Surrogate-model predictions

{"formula": "polar orthorhombic HfO2", "case": "rhenium atom occupying a hafnium site next to titanium on the hafnium site", "xc": "estimated HSE06", "binding energy with the Fermi level at mid-gap [eV]": 0.12}
{"formula": "4H-SiC", "case": "complex of one F atom in place of a host Si atom and the Ag-on-C substitution at nearest-neighbour separation", "xc": "ML-estimated HSE06", "remark": "shallow levels aren't counted", "E(-2/-3) − E_VBM [eV]": 3.13}